{"formula": "amorphous SiO2/HfO2 with a mixed-oxide dipole layer (50% La, 50% Lu)", "xc": "ML-r2SCAN", "remark": "a learned potential made the glass; this method failed a lab check; the HfO2 is largely crystalline", "Vt shift [V]": -0.449}
{"formula": "amorphous SiO2/HfO2 with a mixed-oxide dipole layer (50% Ba, 50% Cs)", "xc": "ML-r2SCAN", "remark": "a learned potential made the glass; this method failed a lab check; the HfO2 is largely crystalline", "Vt shift [V]": -1.845}
{"formula": "amorphous SiO2/HfO2 with an oxide layer of 75% Mg and 25% In", "xc": "ML-r2SCAN", "remark": "a learned potential made the glass; this method failed a lab check; the HfO2 is largely crystalline", "Vt shift [V]": -0.320}
{"formula": "amorphous SiO2/HfO2 with a mixed-oxide dipole layer (75% Sc, 25% Ge)", "xc": "ML-r2SCAN", "remark": "a learned potential made the glass; this method failed a lab check; the HfO2 is largely crystalline", "Vt shift [V]": -0.119}
{"formula": "amorphous SiO2/HfO2 with a mixed-oxide dipole layer (75% Na, 25% Eu)", "xc": "ML-r2SCAN", "remark": "a learned potential made the glass; this method failed a lab check; the HfO2 is largely crystalline", "Vt shift [V]": -1.346}
{"formula": "amorphous SiO2/HfO2 with an oxide layer of 75% Ce and 25% La", "xc": "ML-r2SCAN", "remark": "a learned potential made the glass; this method failed a lab check; the HfO2 is largely crystalline", "Vt shift [V]": -0.509}
{"formula": "amorphous SiO2/HfO2 with an oxide layer of 50% Pb and 50% Sr", "xc": "ML-r2SCAN", "remark": "a learned potential made the glass; this method failed a lab check; the HfO2 is largely crystalline", "Vt shift [V]": -1.103}
{"formula": "amorphous SiO2/HfO2 with a mixed-oxide dipole layer (75% Ba, 25% U)", "xc": "ML-r2SCAN", "remark": "a learned potential made the glass; this method failed a lab check; the HfO2 is largely crystalline", "Vt shift [V]": -0.906}
{"formula": "amorphous SiO2/HfO2 gate stack with SrO_x dipole layer", "xc": "ML-r2SCAN", "remark": "a learned potential made the glass; this method failed a lab check; the HfO2 is largely crystalline", "Vt shift [V]": -1.148}
{"formula": "amorphous SiO2/HfO2 with a mixed-oxide dipole layer (75% Ta, 25% Rb)", "xc": "ML-r2SCAN", "remark": "a learned potential made the glass; this method failed a lab check; the HfO2 is largely crystalline", "Vt shift [V]": -0.809}
{"formula": "amorphous SiO2/HfO2 with an oxide layer of 75% Ta and 25% La", "xc": "ML-r2SCAN", "remark": "a learned potential made the glass; this method failed a lab check; the HfO2 is largely crystalline", "Vt shift [V]": -0.264}
{"formula": "amorphous SiO2/HfO2 with a mixed-oxide dipole layer (75% U, 25% Ta)", "xc": "ML-r2SCAN", "remark": "a learned potential made the glass; this method failed a lab check; the HfO2 is largely crystalline", "Vt shift [V]": -0.260}